Machine-learning estimates, not calculations

At the ML-r2SCAN+rVV10 level, cubic TaC (100) grown on monoclinic LaTaO4 (100) (remark: this method failed a lab check: work of separation) shows a work of separation of 0.89 J/m². At the ML-r2SCAN+rVV10 level, orthorhombic HfSi (210) grown on WC-type MoP (10-10) shows a work of separation of 2.45 J/m².